Surrogate-model predictions

Formula	Theory	Remark	Work of separation [J/m2]
P-62m TaN(11-20) on P63/mmc AuSn(10-10)	estimated r2SCAN+rVV10	-	1.15
I-4 Zr3Te(110) on Pm-3m HoTl(100)	estimated r2SCAN+rVV10	-	3.01
Pm-3m LaZn(110) on Fm-3m KI(100)	estimated r2SCAN+rVV10	this method failed a lab check: work of separation	0.36
hexagonal C (0001) on top of Ti5Si3 (0001)	estimated r2SCAN+rVV10	-	1.51
Si (111) on top of CuScS2 (11-20)	estimated r2SCAN+rVV10	-	1.51
VRh3 (110) on top of Ni3C (10-14)	estimated r2SCAN+rVV10	-	5.14
Zr3O (0001) on top of HfS2 (0001)	estimated r2SCAN+rVV10	this method failed a lab check: work of separation	2.07
LaYO3 (001) on top of Cs2GeF6 (110)	estimated r2SCAN+rVV10	-	0.57
In (101) on top of CoCr2O4 (111)	estimated r2SCAN+rVV10	this method failed a lab check: work of separation	1.29
P-3m1 SrZn2As2(0001) on P-6m2 InSe(0001)	estimated r2SCAN+rVV10	-	0.48
LaB6 (111) on top of Ti3Ge (101)	estimated r2SCAN+rVV10	-	2.87
IrSi (011) on top of PbClF (001)	estimated r2SCAN+rVV10	this method failed a lab check: work of separation	0.41
Cmce Ga(111) on P63/mmc Lu(0001)	estimated r2SCAN+rVV10	-	2.93
TaTe4 (110) on top of Pt (100)	estimated r2SCAN+rVV10	-	2.08
Pt3Sn (111)–Mo2N (101) (anti-anatase structure) interface	estimated r2SCAN+rVV10	this method has passed no lab check, and failed one on pairs that react	3.12
Ag (110) on top of TmIn3 (100)	estimated r2SCAN+rVV10	-	1.88
Ti2O (0001) on top of CuInSe2 (103)	estimated r2SCAN+rVV10	this method failed a lab check: work of separation	2.98
TaN (10-10) (P-6m2) on top of PbF2 (111)	estimated r2SCAN+rVV10	this method failed a lab check: work of separation	0.78
P-6m2 InSe(0001) on I4/mcm TlInSe2(100)	estimated r2SCAN+rVV10	-	0.22
Mo (110) on top of Pd (111)	estimated r2SCAN+rVV10	-	5.1
Fm-3m YH2(110) on Pm-3m Cu3Au(100)	estimated r2SCAN+rVV10	-	1.96
NbO (110) on top of NiSb2 (110)	estimated r2SCAN+rVV10	-	1.92
Ta4AlC3 (0001) on top of Tm (0001)	estimated r2SCAN+rVV10	-	3.65
HfN (100) on top of Au (111)	estimated r2SCAN+rVV10	-	2.44
Fm-3m LaTe(100) on Im-3m W(100)	estimated r2SCAN+rVV10	-	2.56
Pd3P2S8 (0001) on top of Li2CeN2 (0001)	estimated r2SCAN+rVV10	-	0.37
Zr(0001) on LiF(110) (rock salt structure)	estimated r2SCAN+rVV10	this method failed a lab check: a work of adhesion's change between two substrates	0.8
PtSi (011) on top of CoF2 (101)	estimated r2SCAN+rVV10	this method failed a lab check: work of separation	1.08
P-3m1 MgBe2N2(0001) on P63/mmc ScAl3C3(0001)	estimated r2SCAN+rVV10	-	0.89
LaPt2 (110) on top of Ca3WO6 (010)	estimated r2SCAN+rVV10	this method failed a lab check: work of separation	2.21
TbHg (110) on top of rhombohedral Al2O3 (01-12)	estimated r2SCAN+rVV10	this method failed a lab check: work of separation	1.61
Re (10-10) on top of FeB (001)	estimated r2SCAN+rVV10	-	4.12